Surrogate-model predictions

4H-SiC, In on the Si sublattice paired with a single C interstitial at nearest-neighbour distance
functional: ML-estimated HSE06
remark: shallow levels aren't counted
location of ε(0/-1) above the valence band edge: 2.1 eV